Surrogate-model predictions

| crystal | space group | case | theory | binding energy of the complex ((Te_O-Hᵢ)[−] formed from Te_O[0] + Hᵢ[−], isolated defects minus complex) [eV] |
|---|---|---|---|---|
| monoclinic HfO2 | P21/c | Te on O's site next to interstitial H | surrogate DFT-HSE06 | 0.54 |